# Predictions of a model fitted to DFT for materials that may not exist (not calculations)

SrBi(BO3)2 [R-3] / ML-DFT-r2SCAN / DOS at E$_F$ 0.23 per eV per atom
Ti5MnCo6 [Cmmm] / ML-DFT-r2SCAN / DOS at E$_F$ 0.44 per eV per atom